Predictions of a model fitted to DFT for real and hypothetical materials (not first-principles results)

We ran ML-BEEF-vdW, on RPBE's structures on the rhombohedral TiNb2Au(11-20) surface (R3m, No. 160) and found that its BEEF-vdW oxygen adsorption energy E_ads is -2.7 eV. We ran ML-RPBE on the monoclinic AgHg2InS4(010) surface (Cm, No. 8) and found that its ΔE_C (RPBE) is 4.4 eV.